Surrogate-model predictions

At the ML-estimated HSE06 level, Ca on Ga's site next to Sc on Ga's site in wurtzite GaN shows a binding energy (positive if they attract) (Ca_Ga(0) + Sc_Ga(0) → Ca_Ga–Sc_Ga(0)) of 0.03 eV. According to ML-HSE06, a nearest-neighbor pair of a Na interstitial and a Si_O substitution in α-quartz GeO2 (P3121) has a fixed-charge binding energy for Si_O(0) + Na_i(+1) → Si_O–Na_i(+1) of 0.58 eV. At the surrogate HSE06 level, Ga substituting for Zn directly beside a single Ni interstitial in wurtzite ZnO shows a binding energy (positive if they attract) (Ga_Zn(+1) + Ni_i(+1) → Ga_Zn–Ni_i(+2)) of -0.62 eV. At the ML-predicted HSE06 level, substitutional Ca on the Cd site directly beside the As_Te substitutional defect in zinc-blende CdTe (F-43m) shows a reaction energy gain for As_Te(+1) + Ca_Cd(0) → As_Te–Ca_Cd(+1) of 0.33 eV. According to ML-estimated HSE06, interstitial Ni next to interstitial Ni in 4H-SiC (P63mc) has a binding energy (positive if they attract) (Fermi level at the valence band's top) of -0.37 eV. According to ML-estimated HSE06, a C atom occupying a Si site next to Na at a Si site in α-quartz SiO2 has a binding energy (positive if they attract) (C_Si(0) + Na_Si(-3) → C_Si–Na_Si(-3)) of 1.12 eV. At the ML-HSE06 level, the first-neighbour pair formed by a single Li interstitial and the V_Hf defect in ferroelectric orthorhombic HfO2 shows an energy gain upon v_Hf(-1) + Li_i(+1) → v_Hf–Li_i(0) of 2.03 eV. According to ML-predicted HSE06, the nearest-neighbour configuration of the C_O substitutional defect and one Ag atom in place of a host Ga atom in β-Ga2O3 has a binding energy (positive if they attract) (between neutral defects) of 3.53 eV. At the surrogate HSE06 level, the Nb_In substitutional defect directly beside Ta on the In sublattice in ZB InP shows a fixed-charge binding energy for Nb_In(0) + Ta_In(+1) → Nb_In–Ta_In(+1) of 0.27 eV. According to estimated HSE06, a complex of a missing Sn atom and a Fe interstitial in rutile SnO2 (P42/mnm) has a binding energy of the neutral pair of 5.43 eV. According to ML-HSE06, Pd on Si's site next to interstitial N in silicon has a binding energy of the 0 complex of 1.4 eV. At the surrogate HSE06 level, F on O's site next to Ti on Be's site in α-BeO shows a binding energy of the pair in charge state +3 of -1.72 eV.